Neural-network predictions (not calculations)

ML-r2SCAN gives monoclinic Tm2Cr2C3 [C2/m] (remark: 4f levels left out) a predicted bandgap of 0.00 eV. ML-r2SCAN gives monoclinic K3VO(GeO3)(O2)2 [C2/m] a predicted bandgap of 2.92 eV.